| formula | space group | method | spectral reflectance R(λ) at 633 nm [%] |
|---|---|---|---|
| Ce₄Cu₈Ag₃Au₉ | P1 | ML-r2SCAN | 61.0 |
| CaMg2ZnGa | I4mm | ML-r2SCAN | 71.0 |
| La₃Cu₂Ge₉ | Immm | ML-r2SCAN | 62.0 |
| Sc₃RuCu₂ | C2 | ML-r2SCAN | 50.4 |